Estimates, from a fitted model

For each compound: ML-estimated band gap [electron-volts]; ML-estimated Debye temperature [kelvin]; ML-estimated bulk modulus [gigapascals]; ML-estimated thermal conductivity κ [W/(m K)]; ML-estimated ε_∞
Zn(NO3)2 4.5 280 27.1 1.96 2.63
Lu0.99Pr0.01PO4 (I41/amd, No. 141) 8.7 492 171 8.8 3.05
AsNaS4Sr (Pna21, No. 33) 2.8 245 28.0 1.23 4.44
VMnS3 0.9 327 62 2.48 12.1
AuSbPbS1.41Se1.59 1.3 146 31.5 0.441 11.9
Fe2Rb4Cs2O5 2.2 192 33.5 0.92 3.39
AgRbHgGeTe4 0.77 132 21.5 0.325 9.3
SnCu3S3 1.1 214 51 0.89 9.8
K6LaMg3F15 9.9 390 48.0 1.89 1.93
SbSe0.96S0.04I 1.7 137 20.9 0.79 10.6
Nb3LuLi2Ba2O12 3.8 423 115 1.32 4.52
BLiMgO3 (P213, No. 198) 7.0 694 96 4.78 2.59
FeCaTeO 1.6 266 58 3.04 6.3
Zn0.81Hg0.19Se 1.6 235 61 1.80 6.8
Na3Te4H7 3.1 148 11.0 1.81 4.28
CuB2S4 1.5 428 83 5.7 7.1
Ta3Li3Ge2O13 4.6 439 106 2.38 3.80
ZnSc2S2.9Se1.1 1.9 328 79 2.90 6.3
GaNaSeCl 2.9 203 25.5 2.48 4.21
Cd3SiS5 2.9 241 47.7 1.62 5.4
Ag2BaCaAs2 0.66 233 52 1.54 12.8
Zr1.86Cu0.8Ag0.2S4 1.2 282 90 1.86 8.8
Na2HfBa2Te5 1.4 161 26.5 0.56 6.6
LaTeF 1.8 265 71 2.52 6.8